| Crystal | Functional | Remark | Result |
|---|---|---|---|
| In0.1875Ga0.8125As0.25Sb0.75/CdSe on AlAs0.55Sb0.45(110) | ML-HSE06 + spin-orbit coupling | this method failed a lab check | E<sub>v</sub>(In<sub>0.1875</sub>Ga<sub>0.8125</sub>As<sub>0.25</sub>Sb<sub>0.75</sub>) - E<sub>v</sub>(CdSe) 1.4 eV |
| junction between Cd<sub>x</sub>Mg<sub>1−x</sub>S (x = 0.125) and Al<sub>x</sub>Ga<sub>1−x</sub>As (x = 0.25), pseudomorphic on InP(110) | ML-HSE06 + spin-orbit coupling | this method failed a lab check | E<sub>v</sub>(Cd<sub>0.125</sub>Mg<sub>0.875</sub>S) - E<sub>v</sub>(Al<sub>0.25</sub>Ga<sub>0.75</sub>As) -2.1 eV |
| junction between In<sub>x</sub>Ga<sub>1−x</sub>As (x = 0.4375) and In<sub>x</sub>Ga<sub>1−x</sub>P (x = 0.75), pseudomorphic on In<sub>0.4375</sub>Al<sub>0.5625</sub>As<sub>0.4375</sub>P<sub>0.5625</sub>(110) | ML-HSE06 + spin-orbit coupling | this method failed a lab check | E<sub>v</sub>(In<sub>0.4375</sub>Ga<sub>0.5625</sub>As) - E<sub>v</sub>(In<sub>0.75</sub>Ga<sub>0.25</sub>P) 0.5 eV |
| In0.3125Ga0.6875As0.75Sb0.25/In0.75Al0.125Ga0.125As on InP(001) | ML-HSE06 + spin-orbit coupling | this method failed a lab check | E<sub>v</sub>(In<sub>0.3125</sub>Ga<sub>0.6875</sub>As<sub>0.75</sub>Sb<sub>0.25</sub>) - E<sub>v</sub>(In<sub>0.75</sub>Al<sub>0.125</sub>Ga<sub>0.125</sub>As) 0.3 eV |